ML-DD-r2SCANH with spin-orbit coupling gives K2SiS5 in I4/mcm, #140 an estimated electronic band gap of 4.15 eV.
ML-r2SCAN predicts that the Ga_Mg + Mg_Ga antisite pair in GaNi5Mg2B2 in P4/mbm, #127 (charge: 0) has an energy cost of swapping two nearby atoms of 0.97 eV.
ML-r2SCAN gives the (0001) surface of Mg6AuBi2 in P-62m a work function of 3.43 eV.
ML-r2SCAN predicts that TaInF6 in R-3, #148 has a K_0 of 12.8 GPa.